These calculated values have been blurred a little, so none is exact

Formula	System	Theory	Result
monoclinic HfO2	Nb substituting for Hf beside C at an O site	approximate HSE06	fixed-charge binding energy for C_O(-2) + Nb_Hf(-1) → C_O–Nb_Hf(-3) -0.54 eV
zinc-blende SiC	B_C-B_C complex	approximate HSE06	binding energy in the neutral charge state 0.14 eV